Surrogate-model predictions

According to ML-estimated HSE06, a complex of F substituting for O and P substituting for O in monoclinic ZrO2 has an energy released by the reaction F_O(+1) + P_O(+1) → F_O–P_O(+2) of 0.14 eV.
According to ML-HSE06, Al on Hf's site next to interstitial Be in m-HfO2 (remark: shallow levels aren't counted) has a transition level above valence band (+1/-1) of 4.72 eV.
According to ML-predicted HSE06, the O_C-S_Si pair in 3C-SiC in F-43m (remark: shallow levels aren't counted) has a transition level below conduction band (+1/0) of 0.2 eV.